Output of a DFT surrogate for known or invented materials

| Formula | Space group | Theory | Result |
|---|---|---|---|
| monoclinic In<sub>7</sub>S<sub>24</sub>Sc<sub>9</sub> | Cm, no. 8 | ML-r²SCAN | elastic constant C<sub>66</sub> 25.4 GPa |
| Pbcm PbO(100) on Fm-3m CaO(100) | - | ML-r2SCAN+rVV10 | dipole-induced potential shift at the interface 0.18 eV |
| trigonal Ag<sub>2</sub>InO<sub>4</sub>Sc | P-3m1, no. 164 | ML-r2SCAN shifted to the HSE06 gap | predicted absorption onset relative to the band gap 1.475 eV |
| tetragonal AlMg<sub>8</sub> | I4/mmm, no. 139 | ML-r²SCAN | Pugh's ratio B/G 1.79 |